Estimates for ideal, clean interfaces

surrogate r²SCAN+rVV10 gives a Zr(0001) coating on HfSi2(101) (C49 structure) (remark: this method has passed no lab check, and failed one on pairs that react) an interfacial cleavage energy of 3.5 J/m^2.

surrogate r²SCAN+rVV10 predicts that the Mg(0001)/KF(100) interface (remark: this method failed a lab check: work of separation) has a work of separation (WoS) of 0.3 J/m^2.